orthorhombic BaInP<sub>3</sub>Th (Cmcm, #63), vacancy-mediated thorium self-diffusion, ion charge: 2, path: the easiest by ML-r2SCAN on a learned potential's paths → migration barrier E<sub>m</sub> 2.1 eV
orthorhombic GaLi<sub>3</sub>P<sub>2</sub> (Cmce, #64), lithium diffusing interstitially, ion charge: 2, path: the easiest by ML-r2SCAN on a learned potential's paths → migration barrier E<sub>m</sub> 0.4 eV
cubic As<sub>7</sub>In<sub>8</sub>N (F-43m, #216), vacancy-mediated indium self-diffusion, ion charge: 3, path: the easiest by ML-r2SCAN+rVV10 on a learned potential's paths → migration barrier E<sub>m</sub> 1.4 eV
orthorhombic Be<sub>2</sub>CdSe<sub>3</sub> (Cmc2<sub>1</sub>, #36), vacancy-mediated beryllium self-diffusion, ion charge: 3, path: the easiest by ML-HSE06 on a learned potential's paths → migration barrier E<sub>m</sub> 1.2 eV
monoclinic Ba<sub>5</sub>O<sub>6</sub>Sr (C2/m, #12), vacancy-mediated oxygen self-diffusion, ion charge: -2, path: the easiest by ML-HSE06 on a learned potential's paths → migration barrier E<sub>m</sub> 0.8 eV
tetragonal Bi<sub>2</sub>Hf<sub>2</sub>N (I4/mmm, #139), vacancy-mediated nitrogen self-diffusion, path: the easiest by ML-r2SCAN on a learned potential's paths → migration barrier E<sub>m</sub> 1.8 eV
tetragonal Bi<sub>2</sub>MgO<sub>6</sub>Ti (P4mm, #99), vacancy-mediated titanium self-diffusion, ion charge: 2, path: the easiest by ML-r2SCAN on a learned potential's paths → migration barrier E<sub>m</sub> 2.5 eV
WAg (P63/mmc), Ag migration by the vacancy mechanism, path: the easiest by ML-r2SCAN on a learned potential's paths → migration barrier E<sub>m</sub> 0.5 eV
orthorhombic AgBaTbTe<sub>3</sub> (Cmcm, #63), silver diffusing interstitially, ion charge: 1, path: the easiest by ML-r2SCAN+rVV10 on a learned potential's paths → migration barrier E<sub>m</sub> 0.7 eV
hexagonal CsSe<sub>2</sub>Sm (P6<sub>3</sub>/mmc, #194), cesium diffusing interstitially, ion charge: 1, path: the easiest by ML-HSE06 on a learned potential's paths → migration barrier E<sub>m</sub> 0.2 eV
hexagonal FRhS (P6<sub>3</sub>mc, #186), vacancy-mediated fluorine self-diffusion, ion charge: -1, path: the easiest by ML-r2SCAN on a learned potential's paths → migration barrier E<sub>m</sub> 1.2 eV
triclinic CrCuLiO<sub>4</sub>Rb<sub>10</sub>S (P-1, #2), oxygen diffusing interstitially, path: the easiest by ML-r2SCAN on a learned potential's paths → migration barrier E<sub>m</sub> 0.7 eV